Estimates, from a fitted model

# ML-estimated lattice constant a [Å]; ML-estimated elastic modulus [GPa]
Zr2GaNi2Sb (I-42d) = 6.55 170
cubic praseodymium iron sulfide (Pr3Fe5S12) (Ia-3d) = 9.74 76
trigonal Cs2SnAs2S6 (P-3) = 7.25 27
tetragonal Sc2Zr2Ba2As4O (I4/mmm) = 4.232 110
tetragonal lanthanum palladium silicide (LaPd3Si) (P4mm) = 4.465 110
tetragonal Pr2BaS2F4 (I4/mmm) = 4.112 110
tetragonal LuSeBr (P4/nmm) = 4.238 41
rhombohedral lithium silver antimonide (LiAg4Sb2) (R-3m) = 4.958 36
cubic La-Cd-Fe compound La4CdFe (F-43m) = 13.33 44
hexagonal ZnCr4S6O (P6_3mc) = 7.10 120
hexagonal terbium zinc gallium oxide (Tb3ZnGaO7) (P6_3) = 8.56 170
tetragonal Al-Pd-Pt compound AlPd2.1Pt0.9 (P4/mbm) = 4.851 190
tetragonal Co29Er3Ge4B10 (P4/nmm) = 10.96 230
hexagonal calcium nickel arsenide (Ca2.25Ni11.75As7) (P-6) = 9.20 150
tetragonal indium gallium telluride (In0.3Ga0.7Te) (I4/mcm) = 8.67 42
cubic Fe2GeAl (Fm-3m) = 5.507 270